ML estimates for real and hypothetical materials.

According to ML-r²SCAN+rVV10, glassy B-La-Si-Ti-O (cation ratio B:La:Si:Ti = 65:18:10:7) (remark: a learned potential made the glass) has an E of 56 GPa. At the ML-DFT (r2SCAN) level, glassy Si/Al-doped Lu2O3 (9 cation % Si and 7 cation % Al) (remark: a learned potential made the glass) shows a static k value of 13.9. At the ML-hybrid DFT (HSE06) level, the (01-1) surface of Ni3Bi4V6O24 [P-1, no. 2] (from the bulk band edges) shows an ionization energy of 7.75 eV. According to ML-r²SCAN+rVV10, glassy gallium-germanium-antimony-tellurium (27 at.% Ga, 15 at.% Ge, 18 at.% Sb and 40 at.% Te) (remark: a learned potential made the glass) has an E_form of -0.10 eV/atom. According to ML-r²SCAN with HSE06 band edges, the Cu interstitial (Cu_i) in ZnCN2 (zinc cyanamide) [I-4m2, no. 119] (Δμ at the growth limit of lowest defect ΔHf) (remark: further charges may be stable) has a defect formation enthalpy with the Fermi energy at midgap of 2.45 eV. At the ML-r²SCAN+rVV10 and PBEsol+U level, In4LiP3Se11S3 [P2_1/m, no. 11] shows an εs of 12.2. At the ML-DFT (r2SCAN) level, the (101) surface of Lu2MgON2 [P2_1/m, no. 11] shows an ionization energy of 3.66 eV. According to ML-DFT (r2SCAN), the (110) surface of GaZnNiMn [F-43m, no. 216] has a work function φ of 4.60 eV. At the ML-DFT (r2SCAN) level, Sr2Hg6In [P-3m1] shows a formation energy of -0.42 eV/atom. According to ML-r²SCAN+rVV10 with HSE06 band edges, monolayer ZrS2/Tl(0001) (remark: this method failed a lab check) has a Schottky barrier to the conduction band of 0.28 eV. According to ML-r²SCAN with HSE06 band edges, Ga vacancy in RaNdGaO4 [P212121] (in the growth that favours it most) (remark: further charges may be stable) has a defect formation enthalpy with the Fermi energy at midgap of 1.00 eV. According to ML-DFT (r2SCAN), the ErH2/SiGe(100) contact has a γ_int of 0.40 J/m². At the ML model of a dielectric-dependent hybrid + spin-orbit coupling level, a β-Al1.25In0.5Ga0.25O3/β-Al1.25In0.25Ga0.5O3 heterostructure on a (010) β-Al0.25Ga1.75O3 substrate (remark: this method failed a lab check) shows a valence-band offset (first layer minus the second layer) of 0.01 eV. At the ML-r²SCAN+rVV10 level, glassy Sr-La-O (cation ratio Sr:La = 50:50) (remark: a learned potential made the glass) shows a density ρ of 5.25 g/cm^3. According to ML-DFT (r2SCAN), GaSc3O4 [R3, no. 146] has a shear modulus G of 59 GPa. At the ML model of a dielectric-dependent hybrid + spin-orbit coupling level, a LaAl0.5In0.5O3/AgTaO3 heterostructure on a (001) Sr0.5Pb0.5TiO3 substrate (remark: this method failed a lab check) shows a valence-band offset (first layer minus the second layer) of -0.73 eV. According to ML-hybrid DFT (HSE06), a Zn antisite on the Se site (Zn_Se) in Zn2MgSe3 [Cmc2_1, no. 36] (remark: further charges may be stable) has an acceptor level (−/0) above Ev of 2.56 eV. According to ML-DFT (r2SCAN), the (11-20) surface of Nb2Ti3Hf3Sb2N2 [P-6m2, no. 187] has a surface formation energy of 1.68 J/m². According to ML-r²SCAN+rVV10, Rh(111) on a Ru-terminated RuSi(111) substrate (remark: this method failed a lab check) has an interfacial cleavage energy of 4.30 J/m². According to ML-DFT (r2SCAN), Ga and Ca on each other's sites in CaGa2 [P6/mmm] (charge: 0) has an E_f (close antisite pair) of 3.79 eV. At the ML-DD-RSH-CAM level, an O vacancy (V_O) in GeTe2O6 [Pa-3, no. 205] (remark: further charges may be stable) shows an acceptor level (−/0) above Ev of 5.49 eV. According to ML-r²SCAN+rVV10 with HSE06 band edges, a trigonal SrMg2Bi2(0001)/cubic InP(110) junction has a valence-band offset (film minus the substrate) of 1.08 eV. At the ML-DFT (r2SCAN) level, Mo2Cr2O3 [C2/m, no. 12] shows an estimated electronic band gap of 0.00 eV. According to ML-DFT (r2SCAN), glassy Hf-Mg-Si-O (cation ratio Hf:Mg:Si = 46:31:23) (remark: a learned potential made the glass) has a static k value of 12.6. At the ML-r²SCAN+rVV10 level, orthorhombic SiSe2(010) covered by orthorhombic AuSn4(110) (remark: this method failed a lab check) shows a work of separation (WoS) of 0.22 J/m². According to ML-DFT (r2SCAN), LaTaO4 (lanthanum tantalate) [P2_1/c, no. 14] has a clamped-ion permittivity ε∞ computed with the r2SCAN functional of 4.70. According to ML-r²SCAN+D3, glassy aluminum-selenium-sulfur (14 at.% Al, 23 at.% Se and 63 at.% S) (remark: a learned potential made the glass) has an E_form of -0.23 eV/atom. At the ML model of a learned potential level, glassy Mg-Si-Ti-O (cation ratio Mg:Si:Ti = 48:47:5) shows a density ρ of 2.65 g/cm^3. At the ML-r²SCAN+rVV10 with HSE06 band edges level, monolayer PdS2/Cu(111) (remark: this method failed a lab check) shows a Schottky barrier to the conduction band of 0.58 eV. According to ML-RPBE, the (001) surface of PbLi2GeS4 [I-42m, no. 121] has a DFT-RPBE adsorption energy E_ads of N of 2.09 eV. According to ML-DD-RSH-CAM, Ce on Au's site in Cs2AuPO4 [C2/m] (remark: further charges may be stable) has a donor level (0/+) above Ev of 3.60 eV. According to ML-r²SCAN+rVV10, Mo(110) on NbC(110) (rock salt structure) (remark: this method failed a lab check) has an interfacial cleavage energy of 5.06 J/m².